Estimates, from a fitted model

For each compound: ML-estimated thermal conductivity [W/(cm K)]; ML-estimated volume per atom [Å³/atom]
Cs4SrCl6: 0.0066 38.1
BaNi2As1.98P0.02: 0.133 20.1
P2Rh4O9: 0.051 11.43
La3Ga5O12: 0.0462 13.28
TlAlS2: 0.0105 24.1
EuCd2Hg2Se5: 0.0064 27.7
CsSn2BiF8: 0.0080 18.61
TiRuSb: 0.117 18.84
Ba9Sn2Ir6S25: 0.0097 23.9
InSnAs3: 0.0165 24.7
YbBi: 0.070 30.9
LaCa2Te4: 0.0105 33.0
TiRuTe: 0.099 18.83
ZnSnSi0.5Ge1.5: 0.089 22.7
Zr1.12Rh0.98In0.828Ca0.072: 0.063 19.01
P4/nmm Nd0.2Bi0.8BrO: 0.0078 20.9